* monolayer HfS2 on Bi(01-12): ML-r2SCAN+rVV10 with HSE06 band edges (remark: this method failed a lab check) electron barrier 0.26 eV
* monolayer PdSe2 on Al(110): ML-r2SCAN+rVV10 with HSE06 band edges (remark: this method failed a lab check) electron barrier 0.87 eV
* monolayer ZrNCl on PdBi2: ML-r2SCAN+rVV10 with HSE06 band edges (remark: this method failed a lab check) electron barrier 0.14 eV
* Ir(110)/single-layer PbI2: ML-r2SCAN+rVV10 with HSE06 band edges (remark: this method failed a lab check) electron barrier 0.57 eV
* As(0001)/single-layer α-In2Se3 (tetrahedral In down): ML-r2SCAN+rVV10 with HSE06 band edges (remark: this method failed a lab check) electron barrier 0.57 eV
* PdBi2/single-layer α-In2Se3 (octahedral In down): ML-r2SCAN+rVV10 with HSE06 band edges (remark: this method failed a lab check) electron barrier -0.50 eV
* Mo(111)/single-layer PtS2: ML-r2SCAN+rVV10 with HSE06 band edges (remark: this method failed a lab check) electron barrier 1.74 eV
* monolayer Bi2Te3 on TiSe2: ML-r2SCAN+rVV10 with HSE06 band edges (remark: this method failed a lab check) electron barrier 0.26 eV
* monolayer h-BN on Fe(110): ML-r2SCAN+rVV10 with HSE06 band edges (remark: this method failed a lab check) electron barrier 2.20 eV
* PdBi2/single-layer SnS2: ML-r2SCAN+rVV10 with HSE06 band edges (remark: this method failed a lab check) electron barrier 0.17 eV
* Cd(10-10)/single-layer GaTe: ML-r2SCAN+rVV10 with HSE06 band edges (remark: this method failed a lab check) electron barrier 0.53 eV
* monolayer GaTe on HfTe2: ML-r2SCAN+rVV10 with HSE06 band edges (remark: this method failed a lab check) electron barrier 1.28 eV
* Nb(110)/single-layer WSi2N4: ML-r2SCAN+rVV10 with HSE06 band edges (remark: this method failed a lab check) electron barrier 0.53 eV
* As(0001)/single-layer BiOBr: ML-r2SCAN+rVV10 with HSE06 band edges (remark: this method failed a lab check) electron barrier -0.14 eV
* Pt3Sn(111)/single-layer antimonene: ML-r2SCAN+rVV10 with HSE06 band edges (remark: this method failed a lab check) electron barrier 0.82 eV
* Mo(111)/single-layer PdS2: ML-r2SCAN+rVV10 with HSE06 band edges (remark: this method failed a lab check) electron barrier 1.27 eV
* graphite/single-layer PdSe2: ML-r2SCAN+rVV10 with HSE06 band edges (remark: this method failed a lab check) electron barrier 0.99 eV
* monolayer α-In2Se3 (tetrahedral In down) on Ag(100): ML-r2SCAN+rVV10 with HSE06 band edges (remark: this method failed a lab check) electron barrier 0.12 eV
* In(001)/single-layer phosphorene: ML-r2SCAN+rVV10 with HSE06 band edges (remark: this method failed a lab check) electron barrier 0.35 eV
* PdBi2/single-layer PtS2: ML-r2SCAN+rVV10 with HSE06 band edges (remark: this method failed a lab check) electron barrier 0.61 eV
* Zn(10-10)/single-layer BiOCl: ML-r2SCAN+rVV10 with HSE06 band edges (remark: this method failed a lab check) electron barrier -0.22 eV
* monolayer SnO on Rh(111): ML-r2SCAN+rVV10 with HSE06 band edges (remark: this method failed a lab check) electron barrier 1.81 eV
* Zn(10-10)/single-layer WSe2: ML-r2SCAN+rVV10 with HSE06 band edges (remark: this method failed a lab check) electron barrier 0.88 eV
* Cd(10-10)/single-layer h-BN: ML-r2SCAN+rVV10 with HSE06 band edges (remark: this method failed a lab check) electron barrier 2.71 eV
* Ti(10-11)/single-layer BiOCl: ML-r2SCAN+rVV10 with HSE06 band edges (remark: this method failed a lab check) electron barrier 0.50 eV
* Cd(10-10)/single-layer GaSe: ML-r2SCAN+rVV10 with HSE06 band edges (remark: this method failed a lab check) electron barrier 0.73 eV
* Cu3Au(111)/single-layer WSSe (S side down): ML-r2SCAN+rVV10 with HSE06 band edges (remark: this method failed a lab check) electron barrier 0.47 eV
* Ru(10-11)/single-layer GaSe: ML-r2SCAN+rVV10 with HSE06 band edges (remark: this method failed a lab check) electron barrier 0.96 eV
* monolayer BiOBr on PdBi2: ML-r2SCAN+rVV10 with HSE06 band edges (remark: this method failed a lab check) electron barrier -0.44 eV
* Cu(110)/single-layer WS2: ML-r2SCAN+rVV10 with HSE06 band edges (remark: this method failed a lab check) electron barrier 0.56 eV
* Cu(100)/single-layer α-In2Se3 (octahedral In down): ML-r2SCAN+rVV10 with HSE06 band edges (remark: this method failed a lab check) electron barrier -0.44 eV
* NbSe2/single-layer SnS: ML-r2SCAN+rVV10 with HSE06 band edges (remark: this method failed a lab check) electron barrier 1.87 eV